Machine-learning estimates for materials that may not exist (not calculations)

crystal & space group & method & effective mass of electrons [m₀] \\
\hline
Mg$_4$Ge$_2$TeSe$_3$S$_4$ & P2$_1$/m & ML-r²SCAN+rVV10 & 0.41 \\
BaBiO$_2$I & Cmcm & ML-r2SCAN & 0.76 \\
CsGaSb2 & P42/mnm & ML-r²SCAN+rVV10 & 0.36 \\
In$_2$GeTcF$_8$ & Cmmm & ML-r2SCAN & 10.4 \\
Rb3Ho(PO4)2 & P-3m1 & ML-r2SCAN & 0.49 \\
AgMg2GaF8 & Cmmm & ML-r²SCAN+U & 0.55 \\
Zr$_2$H$_4$C$_{14}$Br$_5$OF & P$\bar{1}$ & ML-r²SCAN+rVV10 & 3.4 \\
InP$_7$ & P2$_1$/c & ML-r2SCAN & 0.75 \\
FrAtBr$_2$ & I4$_1$ & ML-r²SCAN+rVV10 & 0.92 \\
Cd$_2$GeH$_3$Br$_3$F$_2$ & I$\bar{4}$2d & ML-r²SCAN+rVV10 & 0.49 \\
KCuMnCl$_6$ & C2 & ML-r²SCAN+U+rVV10 & 12.3 \\
BeAl$_{10}$O$_{16}$ & R3m & ML-r2SCAN & 0.44 \\
CsNaMg$_2$Bi$_2$ & P4mm & ML-r²SCAN+rVV10 & 0.106 \\
Y$_3$Si$_3$BSe$_{12}$ & P2$_1$ & ML-r²SCAN+rVV10 & 1.57 \\
CaSbNaTiO6 & Pc & ML-r²SCAN+U & 1.06 \\
Ba$_2$Sr$_2$La$_7$HoO$_{16}$ & Pmc2$_1$ & ML-r2SCAN & 0.95 \\
HgMnBr4 & R-3m & ML-r²SCAN+U+rVV10 & 0.40 \\
Mg$_2$AuInSe$_4$ & I$\bar{4}$2m & ML-r²SCAN+rVV10 & 0.129 \\
Lu$_3$TiO$_6$ & R$\bar{3}$ & ML-r²SCAN+U & 8.0 \\
RbSbH$_2$Cl$_8$ & P$\bar{1}$ & ML-r²SCAN+rVV10 & 2.8 \\
GdNbSiN$_4$ & Ama2 & ML-r²SCAN+rVV10 & 1.03 \\
NH$_4$Si$_3$O$_4$(BO$_4$) & P$\bar{1}$ & ML-r2SCAN & 0.53 \\
RbAlP$_2$Se$_3$S$_4$ & C2 & ML-r²SCAN+rVV10 & 1.19 \\
C$_9$H$_{14}$N$_3$O$_{10}$S$_3$Tm & P$\bar{1}$ & ML-r²SCAN+rVV10 & 9.5 \\